Estimated by a model fitted to DFT

- Cmcm BaPd(010) on Pm-3m NbRh3(100): surrogate r²SCAN+rVV10 work of separation W<sub>sep</sub> 1.96 J m-2
- R-3m HgIn(01-12) on Pm-3m ErMg(110): surrogate r²SCAN+rVV10 work of separation W<sub>sep</sub> 2.15 J m-2
- HfRu(110) (Pm-3m)/Nb<sub>5</sub>Se<sub>4</sub>(110) (I4/m) interface: surrogate r²SCAN+rVV10 work of separation W<sub>sep</sub> 2.25 J m-2
- HfRu(111) (Pm-3m)/Nb(111) (Im-3m) interface: surrogate r²SCAN+rVV10 work of separation W<sub>sep</sub> 6.32 J m-2
- LiZn(111) (Fd-3m)/TaB(010) (Cmcm) interface: surrogate r²SCAN+rVV10 work of separation W<sub>sep</sub> 2.91 J m-2
- Bi<sub>2</sub>O<sub>2</sub>Se(103) (I4/mmm)/BaTiO<sub>3</sub>(110) (P4mm) interface: surrogate r²SCAN+rVV10 work of separation W<sub>sep</sub> 1.07 J m-2
- P63/mmc Zr2InN(0001) on P6/mmm TaB2(10-11): surrogate r²SCAN+rVV10 work of separation W<sub>sep</sub> 4.48 J m-2
- Co<sub>2</sub>Si(100) (Pnma)/La<sub>2</sub>SiO<sub>5</sub>(100) (P2<sub>1</sub>/c) interface: surrogate r²SCAN+rVV10 (remark: this method failed a lab check: work of separation) work of separation W<sub>sep</sub> 1.63 J m-2